Estimates for ideal, clean interfaces

Within estimated r²SCAN+rVV10, the ZrMo2(100) [Fd-3m]/BiO2(100) [C2/c] interface (remark: this method failed a lab check: work of separation) is found to have an ideal work of separation (W_sep) of 7.7 J m-2.
Within estimated r²SCAN+rVV10, the Ta4AlC3(0001) [P6_3/mmc]/AgAlS2(103) [I-42d] interface (remark: this method failed a lab check: work of separation) is found to have an ideal work of separation (W_sep) of 2.46 J m-2.
Within estimated r²SCAN+rVV10, the V8N(100) [P4_2/mnm]/CaTi2O4(021) [Cmcm] interface is found to have an ideal work of separation (W_sep) of 3.59 J m-2.
the Nb3Au(111) [Pm-3n]/MoTe2(0001) [P6_3/mmc] interface was studied in estimated r²SCAN+rVV10 (remark: this method failed a lab check: work of separation), where its ideal work of separation (W_sep) equals 1.41 J m-2.
Within estimated r²SCAN+rVV10, the Rb2O(111) [Fm-3m]/ZnSe(111)A [F-43m] interface is found to have an ideal work of separation (W_sep) of 0.44 J m-2.
the MnIr(110) [P4/mmm]/W2C(101) [Pbcn] interface was studied in estimated r²SCAN+rVV10, where its ideal work of separation (W_sep) equals 4.49 J m-2.
R-3m PtTe(0001) on Fd-3m HfW2(111) was studied in estimated r²SCAN+rVV10, where its ideal work of separation (W_sep) equals 2.72 J m-2.
the LaGa2(10-12) [P6/mmm]/CaMg2N2(0001) [P-3m1] interface was studied in estimated r²SCAN+rVV10 (remark: this method failed a lab check: work of separation), where its ideal work of separation (W_sep) equals 1.23 J m-2.
the VNi3(112) [I4/mmm]/TcP3(100) [Pnma] interface was studied in estimated r²SCAN+rVV10 (remark: this method failed a lab check: work of separation), where its ideal work of separation (W_sep) equals 3.58 J m-2.
the NdMg2(110) [Fd-3m]/Nb5Te4(100) [I4/m] interface was studied in estimated r²SCAN+rVV10, where its ideal work of separation (W_sep) equals 1.18 J m-2.
the LaGa2(0001) [P6/mmm]/PdHg(110) [P4/mmm] interface was studied in estimated r²SCAN+rVV10, where its ideal work of separation (W_sep) equals 2.36 J m-2.
Within estimated r²SCAN+rVV10, Fm-3m HfN(100) on Fd-3m YNi2(100) is found to have an ideal work of separation (W_sep) of 2.58 J m-2.